Machine-learning estimates, not calculations

* SiC in F-43m, nitrogen migration by the interstitial mechanism, 3C, charge +3: ML-predicted HSE06 migration enthalpy 2.63 eV
* Hf0.5Zr0.5O2 in hafnia's polar orthorhombic form, with Hf and Zr in alternate (001) planes, one Al atom in place of a host Zr atom in the first coordination shell of Si at a site normally held by Zr: surrogate HSE06 (remark: shallow levels aren't counted) transition level above valence band (-1/-3) 5.23 eV
* zinc-blende InP in F-43m, tantalum atom occupying an indium site next to an extra, interstitial copper atom: ML-HSE06 energy released by the reaction Ta_In(+2) + Cu_i(+1) → Ta_In–Cu_i(+3) -0.53 eV
* monoclinic HfO2 in P21/c, Be atom occupying a Hf site next to a La_Hf substitution: ML-predicted HSE06 (remark: shallow levels aren't counted) transition level above valence band (-1/-3) 2.08 eV